Estimated by a model fitted to DFT

C-type scandium(III) oxide, Ca(Sc)-F(O) by estimated HSE06 hybrid DFT → binding energy (isolated defects minus complex) for (Ca(Sc)-F(O))^2- from Ca(Sc)^- + F(O)^- -0.03 eV